Calculated results with some random noise added

Ge in Fd-3m, He migration by the interstitial mechanism, diamond-cubic, charge 0 by approximate DFT-HSE06 → migration barrier in all three dimensions 0.66 eV
anatase titanium dioxide in I4₁/amd, vacancy-assisted diffusion of substitutional C on O sites, neutral by approximate DFT-r2SCAN → ΔEm ([0 1 0] direction) 1.78 eV
zinc-blende ZnS in F4̄3m, vacancy-assisted diffusion of substitutional Se on S sites, neutral by approximate DFT-r2SCAN (remark: The r2SCAN search in 64 sites also met a path whose top is at only about 2.9 eV; The lowest form's or the saddle's largest moves, in the smaller cell and then in HSE06, add up to over 0.8 Å, so HSE06's value is less sure) → migration barrier in all three dimensions 3.45 eV
WC-type tantalum nitride in P6̄m2, vacancy-assisted diffusion of substitutional As on N sites by approximate DFT-r2SCAN → (0 0 1) in-plane migration barrier 5.54 eV
zinc-blende boron arsenide in F4̄3m, diffusion of interstitial F, -1 charge state by approximate DFT-r2SCAN → migration barrier in all three dimensions 1.48 eV
wurtzite gallium nitride in P6₃mc, diffusion of interstitial As, +3 charge state by approximate DFT-HSE06 → (0 0 1) in-plane migration barrier 1.61 eV
rhombohedral LAO in R3̄c, diffusion of interstitial Ag, +1 charge state by approximate DFT-r2SCAN → migration barrier in all three dimensions 1.07 eV
wurtzite aluminum nitride in P6₃mc, vacancy-assisted diffusion of substitutional C on N sites, +2 charge state by approximate DFT-HSE06 → (0 0 1) in-plane migration barrier 3.77 eV